Approximate values from a learned model for materials that may not exist.

single-layer indium monoselenide contacted by indium(001) by ML-r2SCAN+rVV10 with HSE06 band edges (remark: this method failed a lab check) => Ec − EF at the interface 0.14 eV